Rough figures, taken from calculations and perturbed at random.

For the segregation energy (from the interior of GaAs) for Se incorporated on As or P sites at the In0.5Ga0.5P/GaAs(001) heterojunction interface (1.56×10¹⁴ per cm²), the approximate HSE06 value is -0.06 eV.
Going by approximate r²SCAN, the segregation energy (from the interior of Si) for the Si0.5Ge0.5/Si(001) heterojunction with Sb on an interfacial Ge or Si site (1.69×10¹⁴ per cm²) (remark: the alloy is an ordered stand-in) should be about -0.08 eV.
Checked the approximate r²SCAN segregation energy (from the interior of GaN) for P substituting for N at the In0.25Ga0.75N/GaN(0001) heterointerface (0.71×10¹⁴ per cm²) and got -0.4 eV.
Here the segregation energy (from the interior of Al0.25Ga0.75N) for P substituting for N at the Al0.25Ga0.75N/GaN(0001) heterointerface (2.85×10¹⁴ per cm²) is given by approximate HSE06 as about -0.34 eV.
The entry for C in place of Ge or Si at the interface of Ge on Si(110) (1.59×10¹⁴ per cm²) records the approximate r²SCAN segregation energy (from the interior of Si) as -0.1 eV.
The approximate r²SCAN number for the segregation energy (from the interior of GaSb) of interstitial H at the InAs/GaSb(001) interface (1.33×10¹⁴ per cm²) is -0.07 eV.
Density functional theory with approximate HSE06 puts the segregation energy (from the interior of GaAs) for O substituting for As at the Al0.25Ga0.75As/GaAs(001) heterointerface (1.56×10¹⁴ per cm²) at about -0.54 eV.
Based on approximate HSE06, the segregation energy (from the interior of Si) for the Si0.5Ge0.5/Si(110) heterojunction with Se on an interfacial Ge or Si site (1.19×10¹⁴ per cm²) (remark: the alloy is an ordered stand-in) is estimated at 0.0 eV.
We consider Ge on (111) Si with Tl substitution for either Ge or Si at the interface (1.95×10¹⁴ per cm²), for which the approximate HSE06 segregation energy (from the interior of Ge) is about 0.0 eV.
In this work, the segregation energy (from the interior of Si) for Na as an interstitial at the interface of Si0.5Ge0.5 on Si(001) (1.69×10¹⁴ per cm²) (remark: the alloy is an ordered stand-in) at the approximate r²SCAN level is about -0.2 eV.
According to approximate HSE06, the segregation energy (from the interior of Si) for H as an interstitial at the interface of Si on Si0.75Ge0.25(001) (1.66×10¹⁴ per cm²) (remark: the alloy is an ordered stand-in) equals 0.1 eV.
The table lists the approximate HSE06 segregation energy (from the interior of In0.5Al0.5P) for S substituting for P at the In0.5Al0.5P/In0.5Ga0.5P(001) heterointerface (1.55×10¹⁴ per cm²) as about -0.02 eV.
Density functional theory with approximate HSE06 puts the segregation energy (from the interior of Si0.5Ge0.5) for substitutional Ga on Ge or Si sites at the Si0.5Ge0.5/Ge(001) interface (1.55×10¹⁴ per cm²) (remark: the alloy is an ordered stand-in) at -0.20 eV.
For Mn incorporated on Al or Ga sites at the AlN/GaN(0001) heterojunction interface (2.85×10¹⁴ per cm²) (remark: a nearly equal site gives another shift), we find the approximate HSE06 segregation energy (from the interior of AlN) to be 0.1 eV.
